| Formula | Theory | Remark | Young modulus [GPa] |
|---|---|---|---|
| amorphous Hf–Y–Si–O–N (19.1 at.% Hf, 18.3 at.% Y, 3.3 at.% Si, 33.2 at.% O and 26.1 at.% N) | ML-r²SCAN+rVV10 | a learned potential made the glass | 131 |
| amorphous C40N36Si24 at 2.998 g/cm³ | ML-r²SCAN+rVV10 | a learned potential made the glass | 304 |
| amorphous Ta–Ge–Sn–Al–O (12.2 at.% Ta, 9.3 at.% Ge, 5.5 at.% Sn, 5.1 at.% Al and 67.8 at.% O) | ML-r²SCAN+rVV10 | a learned potential made the glass | 89 |
| amorphous Hf–Zr–Ga–O–N (21.7 at.% Hf, 8.9 at.% Zr, 8.1 at.% Ga, 37.4 at.% O and 23.9 at.% N) | ML-r²SCAN+rVV10 | a learned potential made the glass | 150 |
| FeCoBP glass (atomic ratio Fe:Co:B:P = 82:7:4:7) | ML-r2SCAN | a learned potential made the glass; the modulus is about 15% above a fully relaxed glass's | 148 |
| amorphous As31Sb32S26Se11 | ML-r²SCAN+rVV10 | a learned potential made the glass | 23 |
| amorphous Ge7Si53Te40 | ML-r²SCAN+rVV10 | a learned potential made the glass | 39 |
| amorphous Al–La–Ti–O–N (30.4 at.% Al, 15.2 at.% La, 3.4 at.% Ti, 2.5 at.% O and 48.4 at.% N) | ML-r²SCAN+rVV10 | a learned potential made the glass | 136 |
| amorphous Y–Sc–Ca–O (24.5 at.% Y, 9.1 at.% Sc, 7.9 at.% Ca and 58.4 at.% O) | ML-r²SCAN+rVV10 | a learned potential made the glass | 106 |
| amorphous In–Ba–Al–O–N (35.69 at.% In, 6.45 at.% Ba, 0.86 at.% Al, 48.45 at.% O and 8.55 at.% N) | ML-r²SCAN+rVV10 | a learned potential made the glass | 86 |
| amorphous Si8Te33Sb59 | ML-r²SCAN+rVV10 | a learned potential made the glass | 25 |
| amorphous Sb23Ge7Te70 | ML-r²SCAN+rVV10 | a learned potential made the glass | 21 |